Machine-learning estimates, not calculations

Task: estimate the ML-estimated r²SCAN+rVV10 result for Sb2S3 (101) covered by NbRh3 (110) (remark: this method failed a lab check: work of separation).
Answer: interface separation energy 2.6 J/m²

Q: What does ML-estimated r²SCAN+rVV10 give for SrTiO3 (110) covered by Zr5Ge3 (10-10) (remark: this method failed a lab check: work of separation)?
A: The interface separation energy is 2.6 J/m².

Q: What does ML-estimated r²SCAN+rVV10 give for Ti (0001) covered by SmRh (111)?
A: The interface separation energy is 4.1 J/m².

Task: estimate the ML-estimated r²SCAN+rVV10 result for PbClF (001) covered by Ba3As2O8 (0001).
Answer: interface separation energy 0.3 J/m²